Estimates for ideal, clean interfaces

formula, theory, remark, result
Pm-3m VRh3(111) on R-3m NaErS2(10-14), ML-r²SCAN+rVV10, this method failed a lab check: work of separation, work of separation (WoS) 1.57 J m⁻²
I-4 ZnIn2Te4 (100) on top of Cmcm InI (001), ML-r²SCAN+rVV10, -, work of separation (WoS) 0.23 J m⁻²
Fm-3m Al (111) on top of Fm-3m KI (110), ML-r²SCAN+rVV10, this method failed a lab check: work of separation, work of separation (WoS) 0.28 J m⁻²
Fm-3m Pt (111) on top of P6222 NbGe2 (10-10), ML-r²SCAN+rVV10, -, work of separation (WoS) 3.91 J m⁻²
P6/mmm ZrB2 (10-11) on top of Pnnm OsSb2 (010), ML-r²SCAN+rVV10, this method failed a lab check: work of separation, work of separation (WoS) 2.26 J m⁻²
Im-3m Mo (110) on top of Pbam Bi2Al4O9 (001), ML-r²SCAN+rVV10, this method failed a lab check: work of separation, work of separation (WoS) 1.71 J m⁻²
I4/mmm BaO2 (001) on top of P-3m1 MgO2H2 (0001), ML-r²SCAN+rVV10, -, work of separation (WoS) 0.46 J m⁻²
P6/mmm YGa2 (10-11) on top of Fm-3m LiBr (100), ML-r²SCAN+rVV10, this method failed a lab check: work of separation, work of separation (WoS) 0.39 J m⁻²
Fm-3m Cu (100) on top of Fm-3m HfN (100), ML-r²SCAN+rVV10, -, work of separation (WoS) 2.45 J m⁻²
Ce(001) on PdSi(011) (MnP structure), ML-r²SCAN+rVV10, "this method has passed no lab check, and failed one on pairs that react", interfacial cleavage energy 3.14 J m⁻²
Al (001)/LaPO4 (010) (monazite type) interface, ML-r²SCAN+rVV10, this method failed a lab check: a work of adhesion's change between two substrates, interfacial cleavage energy 0.48 J m⁻²
P-31c Ti3O (10-10) on top of P41212 SiO2 (001), ML-r²SCAN+rVV10, this method failed a lab check: work of separation, work of separation (WoS) 3.4 J m⁻²
Pmc21 ScAlN2 (110) [wurtzite (10-10)] on top of Pna21 MgSiN2 (100), ML-r²SCAN+rVV10, -, work of separation (WoS) 4.09 J m⁻²
Pm-3m VTc (110) on top of Cmmm Ta5B6 (010), ML-r²SCAN+rVV10, -, work of separation (WoS) 6.29 J m⁻²
I4/mmm TiAl3 (001) on top of Fm-3m NaCl (100), ML-r²SCAN+rVV10, this method failed a lab check: work of separation, work of separation (WoS) 0.8 J m⁻²
I4/m Nb5Te4 (100) on top of P213 CoSi (110), ML-r²SCAN+rVV10, -, work of separation (WoS) 0.88 J m⁻²